1. Rb₂Y₂NpSe₆ [C2/m, #12]: ML-r²SCAN+rVV10 valence-band separation Ev1 − Ev2 within the VBM spin channel 0.004 eV
2. NdCoSi₃ [I4mm, #107]: ML-r²SCAN ε2 at 3 eV excluding the intraband (Drude) term 17.9
3. RuPt₇ [Pbca, #61]: ML-r²SCAN ΘD 269 K
4. Li(110) on LaScO3(100) (orthorhombic perovskite structure): ML-r²SCAN+rVV10 (remark: this method failed a lab check) work of adhesion (limited to the metal's work of cohesion) 1.10 J m-2
5. Ti₃Co₃P₄S₃O₂₈ [P6₃/mmc, #194]: ML-r²SCAN+U average sound velocity 4.51 km s⁻¹
6. AgLuO₂ [R3̄m, #166]: ML-r²SCAN shifted to the HSE06 gap zero-frequency electronic birefringence Δn(0) 0.079
7. Cs₃SbF₈ [P6₃mc, #186]: ML-r²SCAN vibrational Helmholtz free energy at 100 K 33.6 meV atom⁻¹
8. CaYMg₂Si₂ [Pnma, #62]: ML-r²SCAN resistivity scaling figure of merit ρλ for the best axis 25.8 ×10⁻¹⁶ Ω m²